Learned estimates of DFT results for real and hypothetical materials:

La6BiTe3S2 in C2/m | ML-r²SCAN+rVV10 | cohesion energy calculated with SO coupling 5.27 eV atom⁻¹